Estimates, from a fitted model

# ML-estimated bulk modulus [gigapascals]; ML-estimated thermal conductivity λ [W/m·K]; ML-estimated formation enthalpy [eV/atom]
NaInSi3O8: 76 2.45 -2.81
PtCo2 (P63/mmc): 221 73 -0.10
Ba3As2 (barium arsenide): 33.5 0.89 -1.24
Al2Mo3O: 216 6.0 -0.70
Nb2GaC0.05N0.95: 206 19.4 -0.81
Er5In4Fe3P3Rh5: 130 9.1 -0.80
ZrClO: 40.7 4.40 -2.83
F (Cmce, no. 64): 3.89 2.34 -0.22
Ba6P4PbO17: 71 1.53 -3.03
PdCl4: 15.7 3.26 -0.41
La0.75Nd0.25Sb3Cr (Pbcm, no. 57): 80 4.42 -0.64
O2SbTb2: 75 14.0 -2.90
Zn2AlO4 (zinc aluminum oxide): 173 9.5 -2.39
Na6La3N5: 60 2.99 -0.64
SrSm2Ga2O7 (I4/mmm): 159 3.02 -3.10
CaNi10P3 (calcium nickel phosphide): 175 10.5 -0.52
HPt: 215 45.2 0.09
LaMn0.53Ga0.47O3 (lanthanum manganese gallium oxide): 162 2.98 -3.03
Au2Te0.4S0.6: 49.6 2.02 0.00
ordered GdSe2.5S6.5 (P-1, no. 2): 19.8 1.27 -0.54
Mg0.47Mn0.53Cr2O4 (magnesium manganese chromium oxide): 198 6.8 -2.48
Co3Al2(GeS4)3: 46.9 2.22 -0.72
K2CuO2 (potassium copper oxide): 43.9 2.49 -1.29
Y4Mn2Te6O31: 74 2.75 -1.88